Task: estimate the ML-r²SCAN result for the (10-1) facet of monoclinic N3Y2Zr (space group No. 12).
Answer: work function 1.63 eV

Task: estimate the ML-r2SCAN+rVV10 result for orthorhombic SrH2(100) with a cubic SnTe(100) overlayer (remark: this method failed a lab check).
Answer: work of separation 0.64 J/m²

Task: estimate the ML-r2SCAN+rVV10 result for the (120) facet of orthorhombic Ga2NSb (space group No. 33).
Answer: ionization energy 4.84 eV

Task: estimate the ML-r2SCAN+rVV10 result for the (10-11) facet of rhombohedral Na3PuS8Sc3 (space group No. 166).
Answer: surface energy 0.70 J/m2

Q: What does ML-r²SCAN give for YAu2Al4 (space group Pmm2)?
A: The energy of formation is -0.61 eV/atom.

Q: What does ML-G0W0 with spin-orbit coupling give for orthorhombic Hf5O24Sn7 (space group No. 47)?
A: The estimated band gap is 4.23 eV.

Q: What does ML-r²SCAN give for the (111) surface of Cr7N (space group P4/mmm)?
A: The work function is 4.28 eV.

Task: estimate the ML-r2SCAN+rVV10 result for orthorhombic S21Sc2Te3Tm14 (space group No. 62).
Answer: hole mass 0.82 m_e

Q: What does ML-r2SCAN+rVV10 give for amorphous Si–Mg–Al–O (28.6 at.% Si, 5.3 at.% Mg, 1.4 at.% Al and 64.7 at.% O) (remark: a learned potential made the glass)?
A: The density is 2.36 g/cm³.

Q: What does ML-HSE06+SOC give for the InPSb (Sb content 31.25%)/In0.0625Ga0.9375As0.6875Sb0.3125 heterojunction, (001) orientation, at the in-plane lattice constant of InP (remark: this method failed a lab check)?
A: The electron barrier from the first layer into the second is 0.04 eV.

Q: What does ML-r²SCAN give for cubic Ge2Ni6Zr3 (space group No. 229)?
A: The shear modulus is 89 GPa.

Task: estimate the ML-r²SCAN result for triclinic Bi9Ga6InO24 (space group No. 2).
Answer: bulk modulus 85 GPa